NaCl-type holmium arsenide
functional: ML-r2SCAN
C44: 45 GPa

monoclinic AgUTaO6 (P21/c, #14)
functional: ML-r2SCAN
C44: 40 GPa

cubic ScCr7Sb7MoO8 (P213, #198)
functional: ML-r2SCAN
C44: 29 GPa

hexagonal Sr6Ge (P-62m, #189)
functional: ML-r2SCAN
C44: 9 GPa

rhombohedral Sr2FeSi (R3m, #160)
functional: ML-r²SCAN+rVV10
C44: 5 GPa

triclinic YCoIn (P1, #1)
functional: ML-r2SCAN
C44: 44 GPa

CaNi2 (P63/mmc)
functional: ML-r2SCAN
C44: 41 GPa

tetragonal Ca2Sc2O5 (P4/mmm, #123)
functional: ML-r2SCAN
C44: 26 GPa

Sc10Al7Ga2IrRh (Cm)
functional: ML-r2SCAN
C44: 66 GPa

tetragonal Sr3Mg2Nb3InSb6 (P4/nmm, #129)
functional: ML-r2SCAN
C44: 26 GPa

trigonal BaMgPt2Ga2 (P-3m1, #164)
functional: ML-r2SCAN
C44: 27 GPa

monoclinic CsS2IO8 (C2/m, #12)
functional: ML-r2SCAN
C44: 11 GPa

hexagonal NiMgZn (P-62m, #189)
functional: ML-r2SCAN
C44: 54 GPa

tetragonal Ca2Hg2As2O (I4/mmm, #139)
functional: ML-r²SCAN+rVV10
C44: 20 GPa

tetragonal Y5ThZr2N8 (P-4m2, #115)
functional: ML-r2SCAN
C44: 127 GPa

rhombohedral Ga8C3S4F (R-3m, #166)
functional: ML-r2SCAN
C44: 47 GPa